Values estimated by a neural network.

According to ML-r2SCAN+rVV10, a Pb(111)/PdCoO2(01−12) stack (remark: this method failed a lab check) has an interfacial cleavage energy of 1.26 J/m². At the ML-r2SCAN+rVV10 level, an Ag(001)/rutile-type SiO2(110) stack (remark: this method failed a lab check) shows an interfacial cleavage energy of 0.76 J/m². According to ML-r2SCAN+rVV10, an Os(0001)/Si-terminated W5Si3(110) stack (remark: this method failed a lab check) has an interfacial cleavage energy of 4.40 J/m². According to ML-r2SCAN+rVV10, Ga(010) on TiB(210) (FeB structure) (remark: this method failed a lab check) has an interfacial cleavage energy of 2.79 J/m².